Machine-learning estimates, not calculations

compound & theory & work of separation [J/m²] \\
\hline
tetragonal NbTe$_{4}$ (100)/cubic Mo$_{3}$Si (110) interface & ML-estimated r²SCAN+rVV10 & 2.64 \\